This document contains no calculations or measurements, only machine-learned estimates of what each named method would give. Some random noise has been added.

This section concerns an interface between NbPt2 and Si(111) containing one P atom in place of a host Si atom (remark: an idealized interface), whose segregation energy per dopant atom in ML-estimated r2SCAN is -1.50 eV.
In the ML-estimated r2SCAN description of the amorphous Ti0.8Zr0.2O2/Ge(001) interface with Te substituting for Ge (remark: an idealized interface; a learned potential made the glass), the interfacial segregation energy (energy at the preferred interface site, taking the semiconductor interior as zero) is -1.4 eV.
[ML-estimated r2SCAN] The dopant segregation energy for S at an interstitial site sitting between the CuTe film and the Si(001) surface (remark: an idealized interface) is -1.7 eV.
At the ML-estimated r2SCAN level, the energy of segregation (dopant at the optimal interface site minus dopant in the semiconductor) for an interstitial Zn atom at the interface of amorphous Ti0.8Zr0.2O2 on Ge(001) (remark: an idealized interface; a learned potential made the glass) is -2.4 eV.
The ML-estimated r2SCAN prediction for the interfacial dopant segregation energy of the Al-on-Ge substitution placed at the Be-on-Ge(110) interface (remark: an idealized interface) is -0.8 eV.
For one Al atom in an interstitial position sitting between the Ti film and the Si(001) surface (remark: an idealized interface), the bulk-to-interface segregation energy at the ML-estimated r2SCAN level of theory is -2.3 eV.
For a system consisting of the Mn_i defect placed at the Ir2Si-on-Si(111) interface (remark: an idealized interface), the ML-estimated r2SCAN dopant segregation energy (positive if the dopant prefers the semiconductor interior to every interface site) is -1.3 eV.
With exchange and correlation described by ML-estimated r2SCAN, the energy of segregation (dopant at the optimal interface site minus dopant in the semiconductor) for an interstitial Pt atom in the interfacial region of YGe/Si(110) (remark: an idealized interface) is about -3.0 eV.
In the ML-estimated r2SCAN description of the Ga-on-Si substitution at the Si(110) face beneath a layer of Sc3In (remark: an idealized interface), the interfacial segregation energy is -1.02 eV.
The ML-estimated r2SCAN number for the bulk-to-interface transfer energy (dopant energy at the best interface site minus that in the semiconductor) of the Al interstitial at the Si(111) face beneath a layer of W5Si3 (remark: an idealized interface) is -2.2 eV.
